Neither calculated nor measured, every value below is a machine-learned model's estimate of what the named method would find. Some random noise has been added.

The value we adopt for the ML-predicted HSE06 association energy (energy released on pairing, with all species neutral) of Bi at a site normally held by In as a nearest neighbour of a single Te atom replacing O in bixbyite In2O3 is 0.54 eV.
Turning to a single O atom replacing P and one Pt atom in place of a host Ga atom side by side in zinc-blende GaP, the ML-predicted HSE06 pair stabilization energy (energy saved by combining two neutral defects into a neutral complex) amounts to 0.60 eV.
Next is the Pt_i defect adjacent to Zn on the Sc sublattice in Sc2O3, where ML-predicted HSE06 puts the pair stabilization energy (energy saved by combining two neutral defects into a neutral complex) at 5.5 eV.
Modelling the first-neighbour pair formed by an interstitial Pt atom and the Cd_Sc substitutional defect in Sc2O3 (Ia-3) with ML-predicted HSE06, one finds that the defect binding energy (pair and separate parts all uncharged, positive means bound) is 4.9 eV.
The table lists the ML-predicted HSE06 defect-defect binding energy for bixbyite Y2O3 containing the Co-on-Y substitution and a vacant Y site as nearest neighbours (remark: all defects neutral) as about 0.64 eV.
If you need the defect-defect binding energy for anatase TiO2 containing the Zr_i defect and substitutional Y on the Ti site as nearest neighbours (remark: all defects neutral), ML-predicted HSE06 gives about 3.7 eV.
The entry for the nearest-neighbour pair of Sr at a site normally held by Al and interstitial Ru in LaAlO3 (R-3c) records the ML-predicted HSE06 neutral-pair binding energy as about 4.4 eV.
Note on the H-on-S substitution as a nearest neighbour of a single Cl adatom in monolayer MoS2: neutral complex binding energy with ML-predicted HSE06 is about 1.7 eV.
If ML-predicted HSE06 is used for the nearest-neighbour pair of the Sb_Sn substitutional defect and substitutional Mo on the Sn site in SnO2 (remark: all defects neutral), the resulting binding energy is 1.3 eV.
ML-predicted HSE06 puts the defect-defect binding energy for a single Ag interstitial and the Mg-on-Zr substitution on neighbouring sites in monoclinic ZrO2 (remark: all defects neutral) at 5.4 eV.
Our ML-predicted HSE06 estimate of the binding energy (separated minus paired, all defects neutral) for one Cu atom in an interstitial position immediately neighbouring Se on the N sublattice in wurtzite GaN is 0.0 eV.
In this work, the pair binding energy (neutral charge states, negative if unbound) for O at an interstitial site with Sn substituting for Ti as its nearest neighbour in rutile TiO2 at the ML-predicted HSE06 level is 0.0 eV.
Note on the N monovacancy adjacent to Pt at a site normally held by B in BN (F-43m): pair dissociation energy (energy needed to split the neutral pair into isolated neutral defects) with ML-predicted HSE06 is 6.8 eV.
[ML-predicted HSE06] The defect binding energy (pair and separate parts all uncharged, positive means bound) for a single Te atom replacing O next to a single Zr atom replacing Al in α-Al2O3 is -0.4 eV.
Estimated pair binding energy (neutral charge states, negative if unbound) for one H atom in place of a host O atom as a nearest neighbour of interstitial F in HfZrO4 (Pc) (ML-predicted HSE06): 2.1 eV.
For Co on the Al sublattice adjacent to a single Hf interstitial in θ-Al2O3, ML-predicted HSE06 gives the binding energy (energy released when two neutral defects form a neutral pair) as about 5.7 eV.
Our ML-predicted HSE06 estimate of the binding energy for a complex of the Ge_Si substitutional defect and Ta substituting for Si at nearest-neighbour separation in hafnon, HfSiO4 (remark: all defects neutral) is about 0.5 eV.
